formula  symmetry  case  method  remark  result
Sn3GeO8  Immm  interstitial H  an ML model of the study of a defect (r²SCAN, against HSE06's band edges)  further charges may be stable  defect's formation energy in mid-gap, under the growth that favours it -0.5 eV
Ba3SrZn2W2O12  #160  substitutional K impurity at the Ba site, at the defect's most favorable μ limit  ML-r²SCAN with HSE06 band edges  further charges may be stable  formation energy with Fermi level in mid gap 0.2 eV
In2O3  Pbcn  Fe on In's site, in the growth that favours it most  ML-r²SCAN with HSE06 band edges  further charges may be stable  formation energy with Fermi level in mid gap 0.3 eV
La2ReO5  #87  H interstitial  an ML model of the study of a defect (r²SCAN, against HSE06's band edges)  further charges may be stable  defect's formation energy in mid-gap, under the growth that favours it 0.5 eV
CsNa6Sc5Fe2Ir4O20  #2  antisite Fe on the Na sublattice, at the defect's most favorable μ limit  ML-r²SCAN with HSE06 band edges  further charges may be stable  formation energy with Fermi level in mid gap 2.1 eV
Cu2CdGeTeSe3  Cm  interstitial H, in the growth that favours it most  ML-r²SCAN+rVV10 with HSE06 band edges  further charges may be stable  formation energy with Fermi level in mid gap 1.6 eV
Ba3Al3As5  #167  substitutional K impurity at the Ba site, at the defect's most favorable μ limit  ML-r²SCAN+rVV10 with HSE06 band edges  further charges may be stable  formation energy with Fermi level in mid gap -0.2 eV
CdIn4As4Se  R3m  interstitial H  an ML model of the study of a defect (r²SCAN+rVV10, against HSE06's band edges)  further charges may be stable  defect's formation energy in mid-gap, under the growth that favours it 1.2 eV
ZnSnP14  #62  substitutional Se impurity at the P site, at the defect's most favorable μ limit  ML-r²SCAN with HSE06 band edges  further charges may be stable  formation energy with Fermi level in mid gap 0.9 eV
HfO2  #62  substitutional Sc impurity at the Hf site, at the defect's most favorable μ limit  ML-r²SCAN with HSE06 band edges  further charges may be stable  formation energy with Fermi level in mid gap 0.3 eV
NaErS2  R-3m  Mg on Er's site, in the growth that favours it most  ML-r²SCAN with HSE06 band edges  further charges may be stable  formation energy with Fermi level in mid gap -0.2 eV
Hg2Nb2O7  #15  substitutional Na impurity at the Hg site  an ML model of the study of a defect (r²SCAN, against HSE06's band edges)  further charges may be stable  defect's formation energy in mid-gap, under the growth that favours it 0.5 eV
SnGeTe2  Pm  As on Ge's site  an ML model of the study of a defect (r²SCAN+rVV10, against HSE06's band edges)  further charges may be stable  defect's formation energy in mid-gap, under the growth that favours it 0.6 eV
Al2TeS2  I41md  Te on Al's site, in the growth that favours it most  ML-r²SCAN+rVV10 with HSE06 band edges  further charges may be stable  formation energy with Fermi level in mid gap 2.2 eV
CaCd3Cu2SiTe3Se4  #1  substitutional N impurity at the Se site, at the defect's most favorable μ limit  ML-r²SCAN with HSE06 band edges  further charges may be stable  formation energy with Fermi level in mid gap 2.9 eV
Cu2CdSnSe3S  #8  H interstitial  an ML model of the study of a defect (r²SCAN, against HSE06's band edges)  further charges may be stable  defect's formation energy in mid-gap, under the growth that favours it 1.3 eV
Te  #152  substitutional As, at the defect's most favorable μ limit  ML-r²SCAN+rVV10 with HSE06 band edges  further charges may be stable  formation energy with Fermi level in mid gap 0.2 eV
calcium titanate-type MgAl2O4  -  substitutional Si impurity at the Al site, at the defect's most favorable μ limit  ML-r²SCAN with HSE06 band edges  further charges may be stable  formation energy with Fermi level in mid gap 1.0 eV
ScNbO4  #12  antisite Sc on the Nb sublattice, at the defect's most favorable μ limit  ML-r²SCAN with HSE06 band edges  further charges may be stable  formation energy with Fermi level in mid gap 1.4 eV
Li2NdCuOSeS  #59  substitutional F impurity at the O site  an ML model of the study of a defect (r²SCAN+rVV10, against HSE06's band edges)  further charges may be stable  defect's formation energy in mid-gap, under the growth that favours it 1.3 eV
Cu2CdSiSeS3  #8  substitutional Al impurity at the Si site, at the defect's most favorable μ limit  ML-r²SCAN with HSE06 band edges  further charges may be stable  formation energy with Fermi level in mid gap 0.3 eV
NaCuTiS3  #62  substitutional Al impurity at the Ti site, at the defect's most favorable μ limit  ML-r²SCAN with HSE06 band edges  further charges may be stable  formation energy with Fermi level in mid gap 0.7 eV
SrCa2Se3  #164  substitutional N impurity at the Se site, at the defect's most favorable μ limit  ML-r²SCAN+rVV10 with HSE06 band edges  further charges may be stable  formation energy with Fermi level in mid gap 1.7 eV
Co6HfO8(PO4)2  #5  native O interstitial, at the defect's most favorable μ limit  ML-r²SCAN with HSE06 band edges  further charges may be stable  formation energy with Fermi level in mid gap 2.3 eV